Estimated by a model fitted to DFT

Formula	Space group	System	Theory	Remark	Result
cubic boron arsenide	-	(W_B–Re_B) defect complex	estimated HSE	-	pairing energy (positive means attraction) for (Re_B-W_B) (q = +1) formed from Re_B (q = 0) + W_B (q = +1) 0.56 eV
wurtzite zinc oxide	-	(Sr_Zn–Se_O) defect complex	ML-estimated HSE	-	pairing energy (positive means attraction) for (Se_O-Sr_Zn) (q = 0) formed from Se_O (q = 0) + Sr_Zn (q = 0) -0.22 eV
hafnon (hafnium silicate)	-	(Mg_Hf–Cu_Si) defect complex	estimated HSE	-	pairing energy (positive means attraction) for p-type limit, E_F = E_v 0.55 eV
magnesium oxide (MgO)	Fm-3m	(Li_Mg–K_Mg) defect complex	ML-estimated HSE	-	pairing energy (positive means attraction) for neutral defects 1.43 eV
zinc-blende cadmium telluride	F-43m	bromine diffusing interstitially, 1+ charge state	estimated HSE	-	migration barrier 0.63 eV
Sc2O3	Ia-3	Fe migration by the interstitial mechanism, bixbyite, charge +1	ML-predicted r²SCAN	-	migration barrier 1.16 eV
c-silicon	-	(Mn_i–As_Si) defect complex	ML-estimated HSE	shallow levels aren't counted	double donor level (+1/+2) below E_c 0.56 eV
diamond-cubic Ge	Fd-3m	Ba on Ge's site next to interstitial H	ML-predicted HSE	shallow levels aren't counted	transition level (−1/+1) above E_v 0.34 eV